ML-r2SCAN+rVV10 gives a-B18.6Si16.8Ti1.1O63.6 (remark: a learned potential made the glass) an elastic modulus (E) of 39 GPa.